# Neural-network predictions (not calculations)

We ran an ML model of the study of adsorption in HSE06+D4 (starting from r2SCAN's structures) on Mn3AgLa2 (02-21) (No. 166) and found that its adsorption energy of Cl by HSE06+D4 is -2.9 eV.

We ran ML-HSE06 on the (041) surface of YVO4 (Cmcm) (from the bulk band edges) and found that its ionization potential is 8.7 eV.

We ran ML-r2SCAN on the ZnTe(001)/Y5Si3 interface and found that its interface energy is -0.7 J/m².

When RhSiSe (001) (No. 61) is calculated with an ML model of the study of adsorption in HSE06 (starting from r2SCAN+rVV10's structures), the adsorption energy of H by HSE06 is -0.2 eV.

We ran ML-r2SCAN on AuRhZnSc (100) (No. 14) and found that its surface energy is 1.3 J/m².

We ran ML-r2SCAN on a dilute Ga impurity in Sn (No. 141) and found that its heat of solution from its element is 0.3 eV.

We ran ML-r2SCAN+rVV10 with HSE06 band edges on α-Cr2O3(01-12) contacted by fcc Al(111) (remark: this method failed a lab check) and found that its electron barrier is 1.5 eV.

We ran ML-r2SCAN on Bi2Pd3Ge (100) (No. 36) and found that its work function is 4.2 eV.